# Estimates from a network trained on simulations for real and hypothetical materials

Ac₂I₂O₄Si in P1̄ by ML-r2SCAN+rVV10 → hole effective mass mh* 1.5 m_0